Estimates only: a machine-learned model predicted what each named method would give, and no value below is a calculation or measurement. Some random noise has been added.

Density functional theory with estimated r2SCAN puts the bulk-to-interface transfer energy (dopant energy at the best interface site minus that in the semiconductor) for interstitial Cr where Hf2Ga3 meets Si(110) (remark: an idealized interface) at -3.4 eV.
The minimum segregation energy (interface minus semiconductor interior, at the most favourable site) that estimated r2SCAN assigns to the B-on-Si substitution at the interface between Zr5Ge3 (Mn5Si3 type) and SiGe(110) (remark: an idealized interface) is -0.6 eV.
Estimated energy of segregation (dopant at the optimal interface site minus dopant in the semiconductor) for the NbCrN/Si(001) interface with one C atom in place of a host Si atom (remark: an idealized interface) (estimated r2SCAN): -0.71 eV.
The dopant segregation energy for the N-on-Si substitution in the interfacial region of Ti2N/Si(001) (remark: an idealized interface), according to estimated r2SCAN, is about -3.04 eV.
Density functional theory with estimated r2SCAN puts the interface segregation energy (lowest-energy interface site minus semiconductor bulk site) for P substituting for Si placed at the amorphous La2O3-on-Si(001) interface (remark: an idealized interface; a learned potential made the glass) at about -0.85 eV.
Going by estimated r2SCAN, the dopant segregation energy (positive if the dopant prefers the semiconductor interior to every interface site) for interstitial H at the amorphous SiO2/Si(001) interface (remark: an idealized interface; a learned potential made the glass) should be -1.1 eV.
Turning to substitutional Al where LaGa2 (relaxed from COD 8101139) meets Ge(001) (remark: an idealized interface), the estimated r2SCAN best-site segregation energy amounts to -0.9 eV.
According to estimated r2SCAN, the interface segregation energy for the Mo (bcc)/Si(111) heterointerface hosting an interstitial Pd atom (remark: an idealized interface) equals about -2.0 eV.
For Pd at an interstitial site at the interface between amorphous Al2Mg2O5 and Si(001) (remark: an idealized interface; a learned potential made the glass), we find the estimated r2SCAN segregation energy (best interface site versus semiconductor bulk, negative values favour pile-up) to be about -0.3 eV.
Result for B substituting for Ge at the interface that Ge(111) forms with Na (bcc) (remark: an idealized interface), estimated r2SCAN level, segregation energy (minimum dopant energy over interface sites minus its energy within the semiconductor): about -0.51 eV.
